Q: What does ML-r²SCAN+rVV10 with HSE06 band edges give for Cd(0001) bonded to YVO$_4$(110)?
A: The n-SBH is 0.27 eV.

Q: What does ML-r²SCAN+rVV10 with HSE06 band edges give for Pb(111) bonded to ThO$_2$(110)?
A: The n-SBH is 3.09 eV.

Task: estimate the ML-r²SCAN+rVV10 with HSE06 band edges result for W(110) on SrO-ended SrTiO3(001) (cubic perovskite structure).
Answer: n-SBH 0.05 eV

Task: estimate the ML-r²SCAN+rVV10 with HSE06 band edges result for Pt(001) bonded to LaGaO$_3$(120).
Answer: n-SBH 3.07 eV

Task: estimate the ML-r²SCAN+rVV10 with HSE06 band edges result for Ru(0001) bonded to BiOCl(001).
Answer: n-SBH -0.06 eV

Task: estimate the ML-r²SCAN+rVV10 with HSE06 band edges result for W(110) bonded to SrMoO$_4$(112).
Answer: n-SBH 0.84 eV

Q: What does ML-r²SCAN+rVV10 with HSE06 band edges give for CuAu(101) bonded to LaAlO$_3$(10$\bar{1}$4)?
A: The n-SBH is 1.84 eV.

Task: estimate the ML-r²SCAN+rVV10 with HSE06 band edges result for W(110) bonded to ZnO(11$\bar{2}$0).
Answer: n-SBH -0.21 eV

Task: estimate the ML-r²SCAN+rVV10 with HSE06 band edges result for Pt$_3$Sn(111) bonded to brookite-structured TiO$_2$(110).
Answer: n-SBH 0.61 eV

Task: estimate the ML-r²SCAN+rVV10 with HSE06 band edges result for Rh(111) on YAlO3(100) (orthorhombic perovskite structure).
Answer: n-SBH 3.70 eV

Q: What does ML-r²SCAN+rVV10 with HSE06 band edges give for Mg(0001) on YPO4(100) (zircon structure)?
A: The n-SBH is 2.56 eV.

Q: What does ML-r²SCAN+rVV10 with HSE06 band edges give for Ni(111) bonded to Li$_2$O(110)?
A: The n-SBH is 3.62 eV.

Q: What does ML-r²SCAN+rVV10 with HSE06 band edges give for Rh(111) on Al-ended LiAlO2(101) (γ-LiAlO2 structure)?
A: The n-SBH is 3.53 eV.

Q: What does ML-r²SCAN+rVV10 with HSE06 band edges give for Au(111) bonded to Ti-terminated CaTiO$_3$(010)?
A: The n-SBH is 1.00 eV.

Task: estimate the ML-r²SCAN+rVV10 with HSE06 band edges result for CuZn(110) on SiC(10−10) (4H structure).
Answer: n-SBH 1.78 eV

Task: estimate the ML-r²SCAN+rVV10 with HSE06 band edges result for W(110) on MgWO4(010) (wolframite structure).
Answer: n-SBH 0.48 eV

Q: What does ML-r²SCAN+rVV10 with HSE06 band edges give for Pt(111) bonded to MgAl$_2$O$_4$(001)?
A: The n-SBH is 4.16 eV.

Task: estimate the ML-r²SCAN+rVV10 with HSE06 band edges result for Re(0001) bonded to Zr-terminated SrZrO$_3$(101).
Answer: n-SBH 2.01 eV

Task: estimate the ML-r²SCAN+rVV10 with HSE06 band edges result for Ni(001) on CaWO4(112) (scheelite structure).
Answer: n-SBH 1.36 eV

Q: What does ML-r²SCAN+rVV10 with HSE06 band edges give for Tl(0001) bonded to CaTiO$_3$(100)?
A: The n-SBH is 0.19 eV.

Q: What does ML-r²SCAN+rVV10 with HSE06 band edges give for NiAl(110) bonded to LaGaO$_3$(120)?
A: The n-SBH is 2.13 eV.

Q: What does ML-r²SCAN+rVV10 with HSE06 band edges give for Pb(111) bonded to MgGa$_2$O$_4$(001)?
A: The n-SBH is 1.31 eV.

Q: What does ML-r²SCAN+rVV10 with HSE06 band edges give for Au(111) bonded to LaOBr(001)?
A: The n-SBH is 2.13 eV.

Task: estimate the ML-r²SCAN+rVV10 with HSE06 band edges result for Ag(111) bonded to YTaO$_4$(010).
Answer: n-SBH 1.19 eV